## Y₈Al₁₆Fe₃CoIr₄ in Amm2
ML-r2SCAN results
real permittivity ε′ at 633 nm: 0.5

## SrCr₃(PO₄)₄ in Pm
ML-r2SCAN+U shifted to the HSE06 gap results
α_dir(589 nm): 0.1 per μm